ML estimates for real and hypothetical materials (not calculations):

According to ML-r2SCAN+rVV10, ScTaO<sub>3</sub>S in No. 14 (remark: without LO-TO splitting) has a highest zone-center phonon frequency of 798 cm-1.

According to ML-r2SCAN meta-GGA, Ca2SeTe in R-3m has an electronic permittivity by r2SCAN of 5.48.

According to ML-r2SCAN+rVV10, the (100) surface of ZnAs<sub>2</sub> in No. 96 (from the bulk band edges) has an ionization energy of 5.03 eV.

At the ML-r2SCAN+rVV10 with HSE06 band edges level, the CaSb<sub>2</sub>O<sub>6</sub>(11-20)/RbO(011) interface, lattice match 2 shows a valence offset (film less substrate) of -3.48 eV.

According to ML-HSE06 on a learned potential's paths, F migration by the interstitial mechanism in CuZrF6 in I4/mmm (charge: -1, path: the easiest) has a migration barrier of 0.49 eV.

At the ML model of a dielectric-dependent hybrid + spin-orbit coupling level, the NaNbO<sub>3</sub>/K<sub>0.5</sub>Na<sub>0.5</sub>TaO<sub>3</sub> interface, coherently strained to (001)-oriented CaTiO<sub>3</sub> (remark: this method failed a lab check) shows an electron barrier from the first layer into the second of 0.47 eV.

At the ML-r2SCAN+rVV10 level, bilayer Bi2S3 (remark: this method failed a lab check) shows a work of separation of 0.271 J/m².

According to ML-QSGW, CaCu2S2 in I41/amd has a predicted band gap of 3.58 eV.

According to ML-PBEsol + spin-orbit coupling, Zr3Se2S2 in C2/m has a phonon-limited resistivity at 300 K of 69 μΩ cm.

According to ML-r2SCAN meta-GGA, Hf<sub>4</sub>H<sub>2</sub>Ir<sub>3</sub>Rh<sub>9</sub> in No. 148 has a shear modulus of 119 GPa.

At the ML-r2SCAN meta-GGA level, a neutral vanadium vacancy in LaTa<sub>2</sub>VN<sub>5</sub> in No. 6 (V-rich) shows a formation energy of 2.63 eV.

At the ML-r2SCAN meta-GGA level, La<sub>3</sub>O<sub>4</sub>Cl in No. 63 shows a mean electron effective mass of 0.71 m_e.

At the ML-r2SCAN meta-GGA level, the Sr impurity in Ag at T = 550 K shows a free energy of segregation to grain boundaries of -0.92 eV.

According to ML-r2SCAN meta-GGA, DyOsB<sub>2</sub> in No. 62 (remark: without LO-TO splitting) has a highest zone-center phonon frequency of 801 cm-1.

According to ML-r2SCAN meta-GGA, BaRh6SiSb3 in P-6m2 has a predicted band gap of 0.00 eV.

At the ML-r2SCAN meta-GGA level, Mn2RhO4 in I4/mmm shows a plasma frequency of 2.64 eV.

According to ML-r2SCAN with HSE06 band edges, the CoSi/AlGaN<sub>2</sub>(0001) interface (remark: this method failed a lab check) has an electron barrier of 1.66 eV.

At the ML-r2SCAN+rVV10 level, Ta<sub>2</sub>CrMoTe<sub>8</sub> in No. 44 shows a bulk modulus of 35.4 GPa.

According to ML-HSE06 hybrid DFT, C<sub>10</sub>H<sub>14</sub>BrN<sub>5</sub>O<sub>4</sub> in No. 11 has a predicted band gap of 3.73 eV.

According to ML-r2SCAN+rVV10, C<sub>6</sub>H<sub>5</sub>ClN<sub>2</sub> in No. 14 has a mean electron effective mass of 5.1 m_e.

According to ML-r2SCAN with HSE06 band edges, Ti on Rb's site in RbTiSe2 in Pa-3 (remark: further charges may be stable) has a transition level above valence band (+1/0) of 1.34 eV.

At the ML-HSE06 hybrid DFT level, Na<sub>6</sub>Sr<sub>3</sub>Li<sub>2</sub>CoH<sub>12</sub>F<sub>4</sub> in No. 12 shows an electronic permittivity of 2.80.

According to ML-r2SCAN+rVV10 with HSE06 band edges, potassium on the terbium site in KTbS<sub>2</sub> in No. 166 (in the growth that favours it most) (remark: further charges may be stable) has a formation energy with Fermi level in mid gap of 0.72 eV.

At the ML-r2SCAN meta-GGA level, Lu<sub>2</sub>Ge<sub>2</sub>O<sub>7</sub> in No. 12 shows a bulk modulus of 144 GPa.

According to ML-DFT-LDA, the (100) surface of Sr<sub>2</sub>HfS<sub>4</sub> in No. 61 has an ionization energy of 5.51 eV.

According to ML-HSE06 hybrid DFT, Te vacancy in Cs7KGa24Te32 in P2/m (remark: further charges may be stable) has a transition level above valence band (0/-1) of 1.14 eV.

At the ML-r2SCAN+D4 level, YSc in No. 129 shows a bulk modulus of 45.1 GPa.

At the ML-r2SCAN meta-GGA level, an InOs gate on a-Al<sub>2</sub>O<sub>3</sub>, interfacial oxygen 7 nm⁻² (remark: a learned potential made the glass; this method failed a lab check) shows an effective work function of 4.93 eV.

According to ML-HSE06 hybrid DFT, the (110) surface of HgF<sub>2</sub> in No. 62 (from the bulk band edges) has an ionization energy of 9.03 eV.

According to ML-r2SCAN meta-GGA, ordered Ta<sub>0.5</sub>Nb<sub>0.5</sub>MoB<sub>2</sub> in No. 6 has a phonon-limited resistivity at 300 K of 15.0 μΩ cm.

According to ML-DFT (PBEsol), Fe<sub>6</sub>AlGe in No. 225 has a phonon-limited resistivity at 300 K of 27.8 μΩ cm.

At the ML-r2SCAN+rVV10 level, amorphous 50.3SnO<sub>2</sub>–35.4GeO<sub>2</sub>–14.3B<sub>2</sub>O<sub>3</sub> (mol%) (remark: a learned potential made the glass) shows a density of 4.86 g/cm³.